According to ML-r2SCAN+rVV10, hexagonal V₂AlC(0001) with a tetragonal PtS(110) overlayer (remark: this method failed a lab check) has a work of separation of 3.8 J/m2.
According to ML-r2SCAN, amorphous S82Ti18 oxynitride with 5% N (remark: a learned potential made the glass) has a formation energy of -2.0 eV atom⁻¹.
At the ML-r2SCAN+rVV10 level, a-As–Te (53 at.% As and 47 at.% Te) (remark: a learned potential made the glass) shows a formation energy of 0.1 eV atom⁻¹.
At the ML-r2SCAN+rVV10 level, CaPt₂ [Fd-3m] shows an estimated energy gap of 0.0 eV.
According to ML-r2SCAN+rVV10, the Rh(111)/Bi₂Te₃ monolayer contact has an ideal work of separation (unrelaxed) of 1.9 J/m2.
According to ML-HSE06, ZrNb₂O₇ [Pnna] has an estimated energy gap of 4.2 eV.
According to an ML model of a dielectric-dependent hybrid with spin–orbit coupling, the β-(AlₓGa₁₋ₓ)₂O₃ (x = 0.125)/β-Al₁.₂₅In₀.₂₅Ga₀.₅O₃ heterojunction on β-Al₁.₂₅Ga₀.₇₅O₃(010) (remark: this method failed a lab check) has a ΔE_c (β-Al₁.₂₅In₀.₂₅Ga₀.₅O₃ relative to β-Al₀.₂₅Ga₁.₇₅O₃) of 0.5 eV.
At the ML-r2SCAN+rVV10 level, a-Sn–Ge–Se (21 at.% Sn, 32 at.% Ge and 47 at.% Se) (remark: a learned potential made the glass) shows a formation energy of -0.2 eV atom⁻¹.
At the ML-DD-RSH-CAM level, the point defect C_N in KNbN₂ [I-42d] (remark: further charges may be stable) shows an ε(0/-1) − E_v of 1.8 eV.
At the ML-r2SCAN+rVV10 level, cubic In₂O₃(110) with a cubic Ca₃SnO(110) overlayer (remark: this method failed a lab check) shows a work of separation of 2.1 J/m2.
According to ML-r2SCAN+rVV10, a-Cu–Ge–Te (44 at.% Cu, 7 at.% Ge and 49 at.% Te) (remark: a learned potential made the glass) has a density of 6.2 g/cm^3.
According to ML-r2SCAN, a TiOs contact to Ge(111) has a specific interfacial energy of 1.2 J/m2.
At the ML-r2SCANh level, Ga₂GeO₅ [Pnma] (remark: without LO-TO splitting) shows a highest-frequency Γ mode without LO–TO splitting of 956 1/cm.
According to ML-HSE06, the (100) face of Cr₂Mo₃O₁₂ (chromium(III) molybdate) [Pbcn] (from the bulk band edges) has an IP of 8.9 eV.
At the ML-r2SCAN level, La₃Y₂Ga₅O₁₀ [Pmn2₁] shows a modulus of rigidity (G) of 50 GPa.
At the ML-r2SCAN+rVV10 level, amorphous tungsten calcium oxide (Ca/(W+Ca) = 0.06) (remark: a learned potential made the glass) shows a density of 5.3 g/cm^3.
According to ML-r2SCAN, AgCuSnSiS₄ [Pc] has a high-frequency dielectric constant ε_∞ (r2SCAN) of 7.9.
According to ML-HSE06 with spin–orbit coupling, the InₓGa₁₋ₓAs (x = 0.5625)/In₀.₆₈₇₅Ga₀.₃₁₂₅As₀.₅P₀.₅ heterojunction on InAs(001) (remark: this method failed a lab check) has a ΔE_v (In₀.₅₆₂₅Ga₀.₄₃₇₅As relative to In₀.₆₈₇₅Ga₀.₃₁₂₅As₀.₅P₀.₅) of 0.1 eV.
At the ML model of a dielectric-dependent hybrid with spin–orbit coupling level, the CaHfO₃/Ba₀.₅Ca₀.₅Sn₀.₇₅Ti₀.₂₅O₃ heterojunction on SrHfO₃(001) (remark: this method failed a lab check) shows a ΔE_v (CaHfO₃ relative to Ba₀.₅Ca₀.₅Sn₀.₇₅Ti₀.₂₅O₃) of 0.0 eV.
At the ML-r2SCAN+rVV10 level, the neutral point defect V_S in MgY₂S₄ [Fd-3m] (S-rich) shows a formation enthalpy of 5.0 eV.
According to ML-HSE06, Sn₅O₇ [C2/m] has an estimated energy gap of 2.1 eV.
According to ML-r2SCAN+U on a learned potential's paths, V_Ca migration in CaCo₂Al(PO₄)₃ [Imma] (ion charge: 2, path: the easiest) has a barrier height for migration of 1.5 eV.
At the ML-r2SCAN with HSE06 band edges level, a NiZn contact to Si(110), with Sb segregated at the interface (remark: this method failed a lab check) shows an E_c − E_F at the interface of 0.3 eV.
At the ML-HSE06 on a learned potential's paths level, V_O migration in NaMoO₂(AsO₄) [Pca2₁] (ion charge: -2, path: the easiest) shows a barrier height for migration of 0.7 eV.